Learned estimates of DFT results (not simulated directly).

At the ML-r2SCAN level, K2C6ON8 (space group P-1) shows an effective mass of a hole (m*_h) of 20 m0.
According to ML-r2SCAN, Ag8TeSO10 (space group P-1) has an effective mass of a hole (m*_h) of 2.9 m0.
According to ML-r2SCAN, BaMg2Ga2N4 (space group Cm) has an effective mass of a hole (m*_h) of 1.6 m0.
At the ML-r2SCAN+U level, MoTiBiO6 (space group C2) shows an effective mass of a hole (m*_h) of 3.1 m0.
According to ML-r2SCAN+U, C13H12N2O2 (space group Cc) has an effective mass of a hole (m*_h) of 10 m0.
According to ML-r2SCAN+U, Tl2CoMnF6 (space group R3) has an effective mass of a hole (m*_h) of 14 m0.
According to ML-r2SCAN, Sr2CuTmO8 (space group P2/c) has an effective mass of a hole (m*_h) of 3.1 m0.
According to ML-r2SCAN, Sc2CuKS4 (space group Cmcm) has an effective mass of a hole (m*_h) of 0.8 m0.
According to ML-r2SCAN, ScSbO4 (space group Pnc2) has an effective mass of a hole (m*_h) of 4 m0.
According to ML-r2SCAN+U, Co2NiMgO6 (space group P-1) has an effective mass of a hole (m*_h) of 4 m0.
At the ML-r2SCAN+U level, NpAlMgO5 (space group C2/c) shows an effective mass of a hole (m*_h) of 7 m0.
At the ML-r2SCAN level, Y2Si3O3N4 (space group P-421m) shows an effective mass of a hole (m*_h) of 1.8 m0.
At the ML-r2SCAN+U level, U2Y2Ca2Sr2O13 (space group P63cm) shows an effective mass of a hole (m*_h) of 3 m0.
According to ML-r2SCAN+rVV10, averaged at 300 K, MgZnInOF5 (space group P21/c) has an average hole effective mass of 6 m0.
According to ML-r2SCAN+U, V4GdO12 (space group P1) has an effective mass of a hole (m*_h) of 12 m0.
According to ML-r2SCAN+U, BaMoSe2O8 (space group P-1) has an effective mass of a hole (m*_h) of 5 m0.
At the ML-r2SCAN level, TaScMg2N4 (space group Pmn21) shows an effective mass of a hole (m*_h) of 2.1 m0.
According to ML-r2SCAN, Rb2GeSe3 (space group P-1) has an effective mass of a hole (m*_h) of 3 m0.
At the ML-r2SCAN level, Ag47S24I (space group P2) shows an effective mass of a hole (m*_h) of 2.3 m0.
At the ML-r2SCAN+U+rVV10 level, Pb4H6K2MoO11 (space group Immm) shows an effective mass of a hole (m*_h) of 2.2 m0.
At the ML-r2SCAN+U level, CrLi2O4 (space group Pmn21) shows an effective mass of a hole (m*_h) of 7 m0.
According to ML-r2SCAN+rVV10, RbS2 (space group C2/m) has an effective mass of a hole (m*_h) of 2.1 m0.
According to ML-r2SCAN+rVV10, C16H19NO2 (space group P21) has an effective mass of a hole (m*_h) of 11 m0.
At the ML-r2SCAN, averaged at 300 K, over all directions level, Be7Y2SrSi2O15 (space group Fd-3m) shows an average hole effective mass of 2.6 m0.